README: all listed values are machine-learned estimates of what the stated method would give and should not be cited as calculations or measurements. Some random noise has been added.

For beryllium at a site normally held by Si at the plane of contact between ScNi5 and SiGe (110) (remark: an idealized interface), we find the ML-r2SCAN bulk-to-interface transfer energy (dopant energy at the best interface site minus that in the semiconductor) to be -0.9 eV.
Applied to the nearest-neighbour pair of the tantalum adatom and substitutional phosphorus on the W site in single-layer WSe2, ML-HSE06 gives the neutral-pair binding energy (positive when the pair is more stable than its separate neutral parts) as about 4.23 eV.
The interface segregation energy (lowest-energy interface site minus semiconductor bulk site) for the platinum interstitial at the boundary between Ge (001) and a film of TiSi2 (C54) (remark: an idealized interface), according to ML-r2SCAN, is -3.1 eV.
In ML-HSE06, the E_bind (neutral defects, energy cost of separating the pair) associated with Cu at the Si position adjacent to Cu at the Ge position (Cu_Si–Cu_Ge) in zinc-blende Si0.5Ge0.5 (chemically ordered alloy) is about 0.6 eV.
Estimated binding energy (positive if they attract) (between neutral defects) for the lithium-zinc pair (Li_i–Zn_i) in InGaZnO4 (P2/m, alloy in an ordered configuration) (ML-HSE06): 0.1 eV.
The table lists the ML-r2SCAN+rVV10 work of adhesion (energy per area to part the interface into relaxed surfaces, leaving the impurity where the energy is lower) for the interface between CoAl (110) and LiAlO2 (100) containing 4.2 atoms of carbon per square nanometre (remark: this method failed a lab check: a work of adhesion's change between two substrates) as 0.34 J/m².
ML-HSE06 | C on Ge's site next to interstitial Mn in diamond-cubic Ge (Fd-3m) | pairing energy (neutral pair from neutral constituents, energy cost of separating the pair) | about 2.0 eV
We consider tellurium substituting for Si at the V3B2/Si (001) interface (remark: an idealized interface), for which the ML-r2SCAN solute segregation energy (energy with the dopant at its preferred interface site less that with it in the semiconductor) is -1.7 eV.
Within ML-HSE06, the pairing energy (neutral pair from neutral constituents, energy cost of separating the pair) for Mn on Ca's site next to interstitial Ag in CaF2 (Fm-3m) comes to 1.1 eV.
The minimum segregation energy (interface minus semiconductor interior, at the most favourable site) that ML-r2SCAN assigns to the carbon interstitial in the interfacial region of Lu3Si5 (AlB2 type with ordered vacancies)/Ge (111) (remark: an idealized interface) is -2.92 eV.
For the energy of segregation (dopant at the optimal interface site minus dopant in the semiconductor) of the chlorine interstitial at the interface that Si (001) forms with Ho2Si2O7 (remark: an idealized interface; a learned potential made the glass), ML-r2SCAN yields -3.37 eV.
With the ML-r2SCAN+rVV10 functional, the relaxed work of adhesion for ZnTiO3 (0001) coated with Cu (111), with fluorine at 1.5 atoms per nm² at the boundary (remark: this method failed a lab check: a work of adhesion's change between two substrates) works out to 1.18 J/m².
Modelling the Pd (111)-on-polar orthorhombic hafnia-type ZrO2 (110) interface carrying boron at a dose of 1.3e14 cm^-2 (remark: not checked against measurements) with ML-r2SCAN, one finds that the interfacial work of separation is about 1.4 J/m².
